This document contains no calculations or measurements, only machine-learned estimates of what each named method would give. Some random noise has been added.

If you need the binding energy (positive if they attract) (between neutral defects) for C on Si's site next to Se on Si's site in zinc-blende SiGe (F-43m, an ordered alloy), ML-estimated DFT-HSE06 gives about 0.6 eV.
For the complex formed when interstitial Ta joins the vacancy-centred Bi4V cluster in Si, ML-estimated DFT-HSE06 gives the incremental binding energy (separate cluster and interstitial minus the combined complex, all neutral) as 0.8 eV.
The predicted interstitial binding energy (relative to the existing neutral cluster and a distant neutral interstitial, positive if bound) for Ge containing an extra Cl atom between lattice sites attached to the dopant-decorated vacancy In4V, using ML-estimated DFT-HSE06, is 3.6 eV.
For the Eb (positive means attraction) for neutral pair from neutral constituents of the complex formed by Mo at a substitutional site and Y at a substitutional site in Si (silicon), ML-estimated DFT-HSE06 yields about 2.8 eV.
When a H interstitial paired with substitutional As in diamond-cubic Ge is treated with ML-estimated DFT-HSE06, the pairing energy (> 0 is attractive) for neutral pair from neutral constituents is about 0.78 eV.
Going by ML-estimated DFT-HSE06, the cluster binding energy (isolated neutral vacancy and dopants minus the neutral cluster) for the vacancy-dopant cluster InAl3V in silicon (Si) should be about 5.04 eV.
For the binding energy (positive if they attract) (between neutral defects) for Cd on Ge's site next to O on Ge's site in diamond-cubic Ge (Fd-3m), the ML-estimated DFT-HSE06 value is about 1.9 eV.
What does ML-estimated DFT-HSE06 give for the total neutral-cluster binding energy of a vacancy decorated with two Te and two Ga on adjacent substitutional sites in diamond cubic Si (Fd-3m)? 8.6 eV.
Applied to the Ga–Hf complex (Ga_Ge–Hf_i) in zinc-blende SiGe (ordered arrangement of the alloy atoms), ML-estimated DFT-HSE06 gives the association energy (neutral pair from neutral constituents, isolated defects minus complex) as 1.45 eV.
We report the ML-estimated DFT-HSE06 binding energy Eb (positive = bound) for neutral defects for a pair made of Pd on the Ge site and Sr on the Si site (Pd_Ge–Sr_Si) in zincblende Si0.5Ge0.5 (an ordered alloy) as 1.4 eV.
The ML-estimated DFT-HSE06 functional places the E_bind (positive = bound) for neutral pair from neutral constituents for a S_{i}-S_{i} pair in Ge at 0.6 eV.
